Estimated by a model fitted to DFT

Task: estimate the ML-predicted HSE06 result for the bromine-iron pair (Br_O–Fe_Al) in theta-Al₂O₃.
Answer: E_b for Fermi energy at mid-gap (energy released on pairing) 0.55 eV

Q: What does ML-HSE06 give for the cadmium-molybdenum pair (Cd_Zr–Mo_Zr) in m-ZrO₂?
A: The E_b for Cd_Zr²⁻ + Mo_Zr¹⁺ ⇌ (Cd_Zr-Mo_Zr)¹⁻ (energy released on pairing) is 0.63 eV.